crystal & symmetry & theory & predicted bandgap energy [eV] \\
\hline
Y3NiRh & P21/m & ML-DFT-r2SCAN & 0.00 \\
Ca5Si3Te & R3m, rhombohedral & ML-DFT-HSE06 & 0.06 \\